crystal  theory  n-type Schottky barrier height [eV]
W(110)/Hf-terminated SrHfO3(101) (orthorhombic perovskite type)  ML-r2SCAN+rVV10 with HSE06 band edges  2.19
Cu(001)/AlF3(01−12) (rhombohedral trifluoride type)  ML-r2SCAN+rVV10 with HSE06 band edges  1.95
Pd(111)/ZnWO4(010) (wolframite type)  ML-r2SCAN+rVV10 with HSE06 band edges  1.12
K(110)/ZnAl2O4(001) (spinel type)  ML-r2SCAN+rVV10 with HSE06 band edges  1.05
Ir(111)/ZnTiO3(0001) (ilmenite type)  ML-r2SCAN+rVV10 with HSE06 band edges  2.64
Be(0001)/MgO(110) (rock salt type)  ML-r2SCAN+rVV10 with HSE06 band edges  2.75
Ta(110)/YAlO3(001) (orthorhombic perovskite type)  ML-r2SCAN+rVV10 with HSE06 band edges  2.88
Pd(111)/Si3N4(10−10) (β-silicon nitride structure)  ML-r2SCAN+rVV10 with HSE06 band edges  4.02
Co(0001) on SrF2(110) (fluorite structure)  ML-r2SCAN+rVV10 with HSE06 band edges  3.85
Pt(001)/YAlO3(010) (orthorhombic perovskite type)  ML-r2SCAN+rVV10 with HSE06 band edges  4.59
Co(0001)/C(111) (diamond structure)  ML-r2SCAN+rVV10 with HSE06 band edges  3.94
Ir(001)/Sn-terminated SrSnO3(010) (orthorhombic perovskite type)  ML-r2SCAN+rVV10 with HSE06 band edges  1.37
Ag(111) on Bi2O3(010) (bismite structure)  ML-r2SCAN+rVV10 with HSE06 band edges  1.29
Bi(0001) on YAlO3(100) (orthorhombic perovskite structure)  ML-r2SCAN+rVV10 with HSE06 band edges  3.62
Mg(0001)/In2O3(110) (bixbyite structure)  ML-r2SCAN+rVV10 with HSE06 band edges  -0.57
Au(001)/KBr(001) (rock salt type)  ML-r2SCAN+rVV10 with HSE06 band edges  2.95
Rh(111) on ScPO4(100) (zircon structure)  ML-r2SCAN+rVV10 with HSE06 band edges  2.49
Hf(0001)/Zr-terminated SrZrO3(010) (orthorhombic perovskite type)  ML-r2SCAN+rVV10 with HSE06 band edges  1.05
RuAl(110)/Li3PO4(010) (lithiophosphate type)  ML-r2SCAN+rVV10 with HSE06 band edges  4.10
W(110)/LaAlO3(10−10) (rhombohedral perovskite type)  ML-r2SCAN+rVV10 with HSE06 band edges  1.65
Fe(110)/Cu2O(111) (cuprite type)  ML-r2SCAN+rVV10 with HSE06 band edges  0.90
La(111)/SrO-terminated SrTiO3(001) (cubic perovskite type)  ML-r2SCAN+rVV10 with HSE06 band edges  0.05
TiAl(101)/LaInO3(010) (orthorhombic perovskite type)  ML-r2SCAN+rVV10 with HSE06 band edges  0.98
Ni(111) on LaAlO3(10−10) (rhombohedral perovskite structure)  ML-r2SCAN+rVV10 with HSE06 band edges  2.02
Zn(0001) on LaScO3(001) (orthorhombic perovskite structure)  ML-r2SCAN+rVV10 with HSE06 band edges  2.32
Ir(001) on Al2SiO5(101) (andalusite structure)  ML-r2SCAN+rVV10 with HSE06 band edges  3.41
Re(0001)/HfO2(210) (polar orthorhombic hafnia structure)  ML-r2SCAN+rVV10 with HSE06 band edges  2.53
Cu(001)/MgSiN2(100) (β-NaFeO2 type)  ML-r2SCAN+rVV10 with HSE06 band edges  3.26
AgMg(110) on C(110) (diamond structure)  ML-r2SCAN+rVV10 with HSE06 band edges  4.14
Ba(110)/La2SiO5(−101) (X1 oxyorthosilicate type)  ML-r2SCAN+rVV10 with HSE06 band edges  1.29
Hf(0001)/Si2N2O(110) (sinoite type)  ML-r2SCAN+rVV10 with HSE06 band edges  3.35
Ti(0001)/Hf-terminated SrHfO3(010) (orthorhombic perovskite type)  ML-r2SCAN+rVV10 with HSE06 band edges  1.45